1. amorphous S-Si-Ge (14 at.% Si and 6 at.% Ge, balance S): ML-r2SCAN+D3 (remark: a learned potential made the glass) E_form -0.3 eV per atom
2. Fm3̄m Li₂S(111)/P4/nmm SnO(001): ML-r2SCAN+rVV10 with HSE06 band edges valence-band edge of Li₂S above that of SnO -1.0 eV
3. Sr2BiAuS5 in Cmc21, Au vacancy, in the growth that favours it most: ML-r2SCAN+rVV10 with HSE06 band edges (remark: further charges may be stable) defect formation energy E^f for a mid-gap Fermi level 0.9 eV
4. C8H6F3NO in P-1: ML-hybrid DFT (HSE06) estimated Eg 4.2 eV
5. amorphous Mg-H-O (11 at.% H and 7 at.% O, balance Mg, 2.255 g/cm3): ML-r2SCAN+rVV10 (remark: a learned potential made the glass) E_form -0.2 eV per atom
6. KPrF₄ in Pnma, orthorhombic: ML-r2SCAN+rVV10 formation energy from the elements -3.9 eV per atom
7. KCdInBr₆ in P3̄1c, trigonal: ML-hybrid DFT (HSE06) high-frequency dielectric constant ε∞ 3.2
8. As-doped Ru at 450 K: ML-DFT (r2SCAN) ΔG_seg (bulk → GB) -1.0 eV
9. KNaCaSn in F-43m, at 300 K: ML-DFT (r2SCAN) lattice thermal conductivity without isotope scattering 1.1 W m-1 K-1
10. Ca2FeAl3O8 in P21: ML-r2SCAN+U, with HSE06's ε∞ εs 9
11. CdHgS₂ in P4̄m2, tetragonal: ML-DFT (r2SCAN) isotopically pure average lattice thermal conductivity at room temperature (r2SCAN, BTE) 1.3 W m-1 K-1
12. Sc₃AsSe₆ in C222₁, orthorhombic, Hᵢ, defect formation energy minimized over growth conditions: ML-r2SCAN+rVV10 with HSE06 band edges (remark: further charges may be stable) defect formation energy E^f for a mid-gap Fermi level 1.4 eV
13. Ca₆Sc₆Cu₁₂Ni₂Ge₁₃ in P4/mmm, tetragonal: ML-DFT (r2SCAN) plasma frequency 3.2 eV
14. Bi3YSe6 in R-3: ML-DFT (r2SCAN) ion-clamped dielectric constant (r²SCAN) 11
15. BaMn₂Sb₂ (100) in Cc, monoclinic, from the bulk band edges: ML-r2SCAN+rVV10 VBM depth below vacuum 4.0 eV
16. ThW₂Si₂C in P4/mmm, tetragonal: ML-DFT (r2SCAN) B0 211 GPa